## stack of two TaPd2Se2 monolayers
ML-r2SCAN+rVV10 results
remark: this method failed a lab check
separation energy per unit area: 0.383 J/m^2

## stack of two As2Te2S monolayers
ML-r2SCAN+rVV10 results
remark: this method failed a lab check
separation energy per unit area: 0.326 J/m^2